Machine-learning estimates, not calculations

monoclinic HfZrO4 (Pc), Ca_Zr-C_i pair, alloy in an ordered configuration
functional: ML-hybrid DFT (HSE06)
remark: shallow levels aren't counted
(-1/-2) thermodynamic transition level below the conduction band edge: 2.12 eV

zinc-blende CdTe (F-43m), Fe_i-H_i pair
functional: estimated hybrid DFT (HSE06)
remark: shallow levels aren't counted
(+3/+2) thermodynamic transition level below the conduction band edge: 1.45 eV

3C-SiC, Au_Si-Zn_C pair
functional: estimated hybrid DFT (HSE06)
remark: shallow levels aren't counted
(0/-1) thermodynamic transition level below the conduction band edge: 1.13 eV

Ge-I, Au_Ge-Sn_Ge pair
functional: estimated hybrid DFT (HSE06)
remark: shallow levels aren't counted
(0/-1) thermodynamic transition level below the conduction band edge: 0.54 eV

diamond cubic Si, Ag_Si-Be_i pair
functional: ML-estimated hybrid DFT (HSE06)
remark: shallow levels aren't counted
(+1/0) thermodynamic transition level below the conduction band edge: 0.8 eV

quartz-type GeO2, F_O-Ga_Ge pair
functional: ML-predicted hybrid DFT (HSE06)
remark: shallow levels aren't counted
(+1/0) thermodynamic transition level below the conduction band edge: 5 eV

low quartz (SiO2), Ca_Si-H_i pair
functional: surrogate hybrid DFT (HSE06)
remark: shallow levels aren't counted
(+2/+1) thermodynamic transition level below the conduction band edge: 7.48 eV

HfO2 (Pca21), Ti on Hf's site next to interstitial Hf
functional: ML-estimated hybrid DFT (HSE06)
remark: shallow levels aren't counted
(-2/-3) thermodynamic transition level below the conduction band edge: 0.56 eV

alpha-Al2O3, Hf_Al-Cr_i pair
functional: estimated hybrid DFT (HSE06)
remark: shallow levels aren't counted
(+3/+2) thermodynamic transition level below the conduction band edge: 5.27 eV

wurtzite GaN (P6_3mc), C_Ga-Cu_i pair
functional: ML-estimated hybrid DFT (HSE06)
remark: shallow levels aren't counted
(+3/+2) thermodynamic transition level below the conduction band edge: 2.98 eV

zinc-blende GaAs (F-43m), Al on Ga's site next to Sr on Ga's site
functional: ML-hybrid DFT (HSE06)
remark: shallow levels aren't counted
(0/-1) thermodynamic transition level below the conduction band edge: 1.2 eV

hafnon (HfSiO4), Zr_Hf-V_O pair
functional: ML-estimated hybrid DFT (HSE06)
remark: shallow levels aren't counted
(-2/-3) thermodynamic transition level below the conduction band edge: 0.68 eV